Task: estimate the ML-r2SCAN+rVV10 result for amorphous Ag45Pb9Te46 (remark: a learned potential made the glass).
Answer: Young's modulus 33 GPa

Q: What does ML-r2SCAN+rVV10 give for amorphous Ti0.49Nb0.27Si0.24O2.135 (remark: a learned potential made the glass)?
A: The Young's modulus is 85 GPa.

Task: estimate the ML-r2SCAN+rVV10 result for amorphous Hf0.53N0.11H0.36 (ρ = 2.216 g/cm³) (remark: a learned potential made the glass).
Answer: Young's modulus 144 GPa

Task: estimate the ML-r²SCAN result for amorphous W42Mg48N10 (remark: a learned potential made the glass; the modulus is about 15% above a fully relaxed glass's).
Answer: Young's modulus 95 GPa

Q: What does ML-r²SCAN give for amorphous Zr69Ni31 (remark: a learned potential made the glass; the modulus is about 15% above a fully relaxed glass's)?
A: The Young's modulus is 72 GPa.

Q: What does ML-r2SCAN+rVV10 give for amorphous Sn0.87Zn0.13O1.87 (remark: a learned potential made the glass)?
A: The Young's modulus is 126 GPa.

Task: estimate the ML-r2SCAN+rVV10 result for amorphous Zr0.93Ge0.07O2 (remark: a learned potential made the glass).
Answer: Young's modulus 137 GPa

Task: estimate the ML-r2SCAN+rVV10 result for amorphous Si54Ba32W14 oxide (remark: a learned potential made the glass).
Answer: Young's modulus 48 GPa

Task: estimate the ML-r2SCAN+rVV10 result for amorphous HfTaZrWOxNy (Hf:Ta:Zr:W = 74:17:5:4, O:N = 53:47) (remark: a learned potential made the glass).
Answer: Young's modulus 161 GPa

Q: What does ML-r2SCAN+rVV10 give for amorphous Mg36Si29Al21Zr14 oxide (remark: a learned potential made the glass)?
A: The Young's modulus is 111 GPa.

Task: estimate the ML-r2SCAN+rVV10 result for amorphous Ag0.22Te0.63Se0.15 (remark: a learned potential made the glass).
Answer: Young's modulus 29 GPa

Q: What does ML-r2SCAN+rVV10 give for amorphous Nb27Sn11Se62 (remark: a learned potential made the glass)?
A: The Young's modulus is 34 GPa.

Q: What does ML-r2SCAN+rVV10 give for amorphous Ge0.12As0.09Te0.79 (remark: a learned potential made the glass)?
A: The Young's modulus is 19 GPa.

Q: What does ML-r2SCAN+rVV10 give for amorphous Ir0.22Si0.3B0.48 (ρ = 2.293 g/cm³) (remark: a learned potential made the glass)?
A: The Young's modulus is 169 GPa.

Q: What does ML-r2SCAN+rVV10 give for amorphous Sn0.66In0.34O1.83 (remark: a learned potential made the glass)?
A: The Young's modulus is 122 GPa.

Q: What does ML-r2SCAN+rVV10 give for amorphous Si–C–N (32 at.% Si, 54 at.% C and 14 at.% N, ρ = 2.881 g/cm³) (remark: a learned potential made the glass)?
A: The Young's modulus is 286 GPa.

Q: What does ML-r2SCAN+rVV10 give for amorphous Sn0.45In0.39Mg0.16O1.645 (remark: a learned potential made the glass)?
A: The Young's modulus is 120 GPa.

Task: estimate the ML-r2SCAN+rVV10 result for amorphous As–Sb (70 at.% As and 30 at.% Sb) (remark: a learned potential made the glass).
Answer: Young's modulus 32 GPa

Q: What does ML-r2SCAN+rVV10 give for amorphous HfAlZrOxNy (Hf:Al:Zr = 79:13:8, O:N = 78:22) (remark: a learned potential made the glass)?
A: The Young's modulus is 160 GPa.

Task: estimate the ML-r2SCAN+rVV10 result for amorphous Si0.68B0.2Mg0.12O1.78 (remark: a learned potential made the glass).
Answer: Young's modulus 59 GPa

Task: estimate the ML-r2SCAN+rVV10 result for amorphous Sb71Hf29 oxide (remark: a learned potential made the glass).
Answer: Young's modulus 92 GPa

Task: estimate the ML-r2SCAN+rVV10 result for amorphous NbCaYOxNy (Nb:Ca:Y = 66:26:8, O:N = 75:25) (remark: a learned potential made the glass).
Answer: Young's modulus 97 GPa

Q: What does ML-r2SCAN+rVV10 give for amorphous Ta87Hf13 oxide (remark: a learned potential made the glass)?
A: The Young's modulus is 97 GPa.

Q: What does ML-r2SCAN+rVV10 give for amorphous NaBOxNy (Na:B = 63:37, O:N = 80:20) (remark: a learned potential made the glass)?
A: The Young's modulus is 41 GPa.